Rough figures, taken from calculations and perturbed at random.

Question: For a complex of a substitutional platinum atom and the hydrogen interstitial in diamond cubic elemental silicon, what is the E$_c$ − ε(+/0) in approximate hybrid DFT (HSE06)? Answer: 0.94 eV.
In approximate hybrid DFT (HSE06), the E$_c$ − ε(2+/+) associated with a complex of lanthanum at the aluminum position and titanium at the aluminum position in α-aluminum(III) oxide is about 7.10 eV.
Approximate hybrid DFT (HSE06) puts the E$_c$ − ε(2+/0) for Sn on In's site next to interstitial H in CuAu-I ordered InGaAs2 (P-4m2, an ordered alloy) at about 0.54 eV.
The predicted E$_c$ − ε(2+/+) for a complex of lithium at the beryllium position and a beryllium-site vacancy in wurtzite beryllium monoxide (P6$_3$mc) (remark: Li_Be–v_Be(+2) can rearrange into a lower defect; the host may rearrange around Li_Be–v_Be(+2); Li_Be–v_Be(+1) can rearrange into a lower defect; Li_Be–v_Be can rearrange into a lower defect), using approximate hybrid DFT (HSE06), is 9.45 eV.
System: La on Hf's site next to Ti on Hf's site in HfSiO4 (I41/amd); functional: approximate hybrid DFT (HSE06); E$_c$ − ε(+/0): about 7.41 eV.
Estimated E$_c$ − ε(2-/3-) for a complex of fluorine at the oxygen position and a silicon-site vacancy in disilicon dinitride oxide (Cmc2$_1$) (remark: F_O–v_Si(-3) may not be converged) (approximate hybrid DFT (HSE06)): 2.55 eV.
Applied to a phosphorus-vacancy complex in diamond-cubic germanium (Fd$\bar{3}$m), approximate hybrid DFT (HSE06) gives the E$_c$ − ε(0/-) as about 0.8 eV.
In the approximate hybrid DFT (HSE06) description of a complex of a substitutional aluminum atom and a substitutional platinum atom in diamond cubic elemental silicon, the E$_c$ − ε(0/-) is 0.4 eV.
Applied to a complex of an oxygen-site vacancy and the hydrogen interstitial in monoclinic hafnium(IV) oxide (P2$_1$/c) (remark: the atom fills the vacancy), approximate hybrid DFT (HSE06) gives the E$_c$ − ε(3+/+) as about 3.61 eV.
The approximate hybrid DFT (HSE06) functional places the E$_c$ − ε(3-/4-) for a complex of germanium at the silicon position and a silicon-site vacancy in 4H-carborundum (P6$_3$mc) (remark: Ge_Si–v_Si(-4) may not be converged; Ge_Si–v_Si can rearrange into a lower defect; at or just beyond a band edge in HSE06) at 0.01 eV.
For a system consisting of a calcium-site vacancy in calcium difluoride (Fm$\bar{3}$m) (remark: the host may rearrange around v_Ca(+1); a lower state of v_Ca(+1) may be missing; the host may rearrange around v_Ca(0)), the approximate hybrid DFT (HSE06) E$_c$ − ε(+/0) is 8.52 eV.
Approximate hybrid DFT (HSE06) puts the E$_c$ − ε(2-/3-) for a complex of strontium at the lanthanum position and a lanthanum-site vacancy in rhombohedral perovskite lanthanum aluminium oxide (remark: Sr_La–v_La(-2) has rearranged away from the named sites; the host may rearrange around Sr_La–v_La(-2)) at 4.40 eV.
Density functional theory with approximate hybrid DFT (HSE06) puts the E$_c$ − ε(2+/+) for a complex of magnesium at the hafnium position and scandium at the hafnium position in ordered Hf$_{0.5}$Zr$_{0.5}$O$_2$ (Pc, alloy in an ordered configuration) (remark: the host may rearrange around Mg_Hf–Sc_Hf(+2); the host may rearrange around Mg_Hf–Sc_Hf(+1)) at about 4.81 eV.
Based on approximate hybrid DFT (HSE06), the E$_c$ − ε(0/3-) for a complex of fluorine at the oxygen position and an oxygen-site vacancy in ordered Hf$_{0.5}$Zr$_{0.5}$O$_2$ (Pc, alloy in an ordered configuration) is estimated at about 0.15 eV.
The approximate hybrid DFT (HSE06) number for the E$_c$ − ε(2+/+) of N on O's site next to a vacancy of O in rhombohedral LaAlO3 (R-3c) is 3.56 eV.
The approximate hybrid DFT (HSE06) data give the E$_c$ − ε(0/-) for a complex of titanium at the aluminum position and zinc at the aluminum position in 2H-aluminium nitride as 1.50 eV.
